Estimated by a model fitted to DFT

## orthorhombic YGe (010) with a tetragonal Ta3B2 (110) overlayer
estimated r2SCAN+rVV10 results
separation work: 3.3 J/m2

## hexagonal AlB2 (10-12) with an α-Ti3SiC2 (10-12) overlayer
estimated r2SCAN+rVV10 results
separation work: 3.5 J/m2

## R3m NiS(11-20) on P6222 TaGe2(10-10)
estimated r2SCAN+rVV10 results
separation work: 2.2 J/m2

## orthorhombic Ca2Sn (001) with a cubic SrHg (100) overlayer
estimated r2SCAN+rVV10 results
remark: this method failed a lab check: work of separation
separation work: 1.2 J/m2

## antifluorite Rh2P (111) with a fcc Cu (111) overlayer
estimated r2SCAN+rVV10 results
separation work: 2.7 J/m2

## C2/c BiO2(111) on P41212 TeO2(110)
estimated r2SCAN+rVV10 results
separation work: 1.1 J/m2

## tetragonal Pt3Ge (101) with a cubic Fe4N (111) overlayer
estimated r2SCAN+rVV10 results
separation work: 4.4 J/m2

## orthorhombic TiSi (110) with an orthorhombic Pd3S (001) overlayer
estimated r2SCAN+rVV10 results
separation work: 3.4 J/m2

## full-Heusler Co2FeAl (110) with an anti-ThCr2Si2-type Gd2BiO2 (001) overlayer
estimated r2SCAN+rVV10 results
separation work: 2.8 J/m2

## R32 Ni3Se2(01-12) on Pmmm KAuO2(011)
estimated r2SCAN+rVV10 results
remark: this method failed a lab check: work of separation
separation work: 0.3 J/m2

## tetragonal TaP (101) with a cubic TiN (100) overlayer
estimated r2SCAN+rVV10 results
separation work: 1.4 J/m2

## Fm-3m ThSe(100) on R-3m CuFeO2(01-12)
estimated r2SCAN+rVV10 results
remark: this method failed a lab check: work of separation
separation work: 1.7 J/m2

## orthorhombic Pt2Ge3 (100) with a full-Heusler Co2FeAl (111) overlayer
estimated r2SCAN+rVV10 results
separation work: 3.8 J/m2

## tetragonal KAlF4 (001) with a 3C-Ag (111) overlayer
estimated r2SCAN+rVV10 results
remark: this method failed a lab check: work of separation
separation work: 0.2 J/m2

## Fm-3m PtIn2(110) on Im-3m Mo(100)
estimated r2SCAN+rVV10 results
separation work: 3.1 J/m2

## orthorhombic BaZnOS (010) with a cubic YSe (100) overlayer
estimated r2SCAN+rVV10 results
remark: this method failed a lab check: work of separation
separation work: 0.7 J/m2